Estimated by a model fitted to DFT

| crystal | symmetry | system | theory | result |
|---|---|---|---|---|
| baddeleyite-type HfO2 | - | La dopant on a Hf site neighboring a Mo dopant on a Hf site (La_{Hf}–Mo_{Hf}) | ML-predicted HSE06 | binding energy (positive if they attract) (La_Hf(-1) + Mo_Hf(0) → La_Hf–Mo_Hf(-1)) 0.15 eV |
| monoclinic ZrO2 | P21/c | Al on Zr's site next to In on Zr's site | ML-HSE06 | binding energy (positive if they attract) (Al_Zr(-1) + In_Zr(-1) → Al_Zr–In_Zr(-2)) 0.02 eV |
| diamond cubic Si | - | interstitial Be neighboring interstitial Cl (Be_{i}–Cl_{i}) | ML-HSE06 | binding energy (positive if they attract) (Fermi level at mid-gap) 1.2 eV |
| 3C-SiC | F-43m | vacancy of Si next to interstitial Na | ML-predicted HSE06 | binding energy (positive if they attract) (between neutral defects) 2.71 eV |
| θ-Al2O3 | - | Ca dopant on an Al site neighboring a Sc dopant on an Al site (Ca_{Al}–Sc_{Al}) | ML-predicted HSE06 | binding energy (positive if they attract) (between neutral defects) 0.12 eV |
| bixbyite In2O3 | Ia-3 | As on In's site next to Ti on In's site | surrogate HSE06 | binding energy (positive if they attract) (As_In(+2) + Ti_In(+1) → As_In–Ti_In(+3)) -0.34 eV |
| zircon (ZrSiO4) | - | Ga dopant on a Si site neighboring a Mg dopant on a Si site (Ga_{Si}–Mg_{Si}) | ML-predicted HSE06 | binding energy (positive if they attract) (Ga_Si(0) + Mg_Si(+1) → Ga_Si–Mg_Si(+1)) 0.66 eV |
| HfZrO4 | Pc | Ge on Zr's site next to Zn on Hf's site, an ordered alloy | surrogate HSE06 | binding energy (positive if they attract) (Ge_Zr(0) + Zn_Hf(-2) → Ge_Zr–Zn_Hf(-2)) 0.36 eV |
| c-BN | - | Mg dopant on a B site neighboring a Sc dopant on a B site (Mg_{B}–Sc_{B}) | ML-HSE06 | binding energy (positive if they attract) (Mg_B(+1) + Sc_B(0) → Mg_B–Sc_B(+1)) 0.79 eV |
| HfSiO4 | I41/amd | B on Hf's site next to K on Hf's site | ML-HSE06 | binding energy (positive if they attract) (B_Hf(0) + K_Hf(+1) → B_Hf–K_Hf(+1)) 1.97 eV |
| beta-Ga2O3 | C2/m | Si on Ga's site next to interstitial Ni | estimated HSE06 | binding energy (positive if they attract) (Si_Ga(+1) + Ni_i(0) → Si_Ga–Ni_i(+1)) 0.02 eV |
| zinc-blende SiGe | F-43m | P on Si's site next to interstitial vanadium (V, which isn't a vacancy), an ordered alloy | ML-estimated HSE06 | binding energy (positive if they attract) (P_Si(+1) + vanadium_i(+1) → P_Si–vanadium_i(+2)) -0.17 eV |